Estimates, from a fitted model

Columns: ML-estimated band gap [eV]; ML-estimated Debye temperature Θ_D [K]
SrTb2Te4 | 1.45 183
S0.3C0.7 (P63/mmc) | 2.43 241
TiAsRu2 | 0.40 416
Ca5SiCl6O4 | 6.32 342
Al4K2S7 | 4.06 285
Se0.92Ti0.08 (P3121, no. 152) | 1.30 162
MgZn0.06Si0.94O3 | 8.16 802
Cu0.78In0.2Ga0.8Se2 | 1.47 244
LaAl3S6 | 3.21 345
Dy0.89Nd0.11FeO3 | 2.05 485
CsAsPbS4 | 2.04 148
AgSbS0.8Se1.2 | 1.30 171
V3As6C5O25 | 2.31 308
WLi5S4N | 2.79 305
AlCuSiTe4 (I-4, no. 82) | 1.45 216
BaNa2Sn3S8 | 2.16 224
YNaRb2I6 | 3.70 119
TlS0.95O0.05 (I4/mcm) | 1.14 138
Fe7.18Ni1.82S8 | 0.54 353
RbZn4Bi3O9 | 2.66 254
Cu2GeO3.99Te0.01 | 2.27 427
C0.85Se0.15 | 2.46 386
ZnTePdO6 | 2.11 405
Rb0.4Cs1.6GeCl6 | 3.91 139
In0.16Ga0.84N | 2.75 567
La0.03Y0.97TaO4 | 4.97 457
K2.1Na0.9Li2InO4 | 4.00 406
SnCsAsS3 | 2.26 161
NiGaLu3S7 (P63, no. 173) | 1.75 284
Lu0.97In0.03SeClO3 | 4.86 236
ZnRb2Se2 (Ibam, no. 72) | 3.37 170
H2N4NiOPr4Rb2 | 1.37 263